All values below are estimates from a machine-learned model of what the named method would give, not calculations or measurements. Some random noise has been added.

The surrogate HSE06 functional places the binding energy Eb for neutral pair from neutral constituents (positive = bound) for a Ca–Sb defect pair (Ca_B–Sb_N) in boron nitride (F4̄3m) at -0.1 eV.
System: a layer of Ag(111) on a substrate of baddeleyite-structured HfO2(001) with 1.1e15 magnesium atoms per square centimetre sandwiched between them (remark: this method failed a lab check: a work of adhesion's change between two substrates); functional: surrogate r2SCAN+rVV10; relaxed film-substrate work of separation: about 1.6 J/m2.
Next is cobalt at an interstitial site at the Sc0.9Si0.1O1.55/Ge(001) interface (remark: an idealized interface; a learned potential made the glass), where surrogate r2SCAN puts the interface segregation energy (lowest-energy interface site minus semiconductor bulk site) at -1.2 eV.
At the surrogate HSE06 level, the binding energy (positive if they attract) (between neutral defects) for a nearest-neighbor Ag$_{\mathrm{Mg}}$–P$_{\mathrm{O}}$ pair in MgO is 1.09 eV.
At the surrogate HSE06 level, the binding energy (positive if they attract) (between neutral defects) for Sr on Ge's site next to interstitial Ta in zinc-blende SiGe (F-43m, an ordered alloy) is 2.8 eV.
Note on a film of Au(001) on IrSi(011) with 6.0 atoms of sulfur per square nanometre at the interface (remark: not checked against measurements): relaxed separation energy per unit area with surrogate r2SCAN is 0.58 J/m2.
Next is Pt(111) deposited over phosphorus at 9.8 atoms per nm² on corundum-structured In2O3(11-20) (remark: not checked against measurements), where surrogate r2SCAN puts the relaxed work of separation (cost per unit area of detaching the film, with the impurity on the more favourable face) at 0.7 J/m2.
For a defect pair of substitutional N on the O site and the Zr interstitial in alpha-quartz SiO2 (No. 154), the E_b for neutral pair from neutral constituents (positive = bound) expected from surrogate HSE06 is 6.3 eV.
We report the surrogate r2SCAN+rVV10 relaxed work of separation (cost per unit area of detaching the film, with the impurity on the more favourable face) for an interface holding 1.1e15 atoms/cm² of aluminum between Na(110) and rock salt-structured TaN(001) (remark: this method has passed no lab check, and failed one on pairs that react) as 1.35 J/m2.
Result for an interface between PtSi and Ge(110) containing the F_i defect (remark: an idealized interface), surrogate r2SCAN level, dopant segregation energy (best interface site relative to the semiconductor interior, negative if the interface is preferred): -0.8 eV.
Next is the H–W complex (H_O–W_In) in cubic In2O3, where surrogate HSE06 puts the complex binding energy for neutral defects (energy released on pairing) at about -1.5 eV.
The surrogate r2SCAN+rVV10 prediction for the relaxed separation work (lower of the values for leaving the impurity on the film or on the substrate) of the interface between TiN(001) and Mo-terminated Mo3Si(110) containing 1/2 ML of boron (remark: this method has passed no lab check, and failed one on pairs that react) is 2.03 J/m2.
The surrogate r2SCAN prediction for the work of separation (relaxed separated slabs minus the joined interface, per unit area, with the impurity on its preferred side) of a film of W(110) on Nb2C(0001) with 8.3e14 oxygen atoms per square centimetre at the interface (remark: not checked against measurements) is 1.85 J/m2.
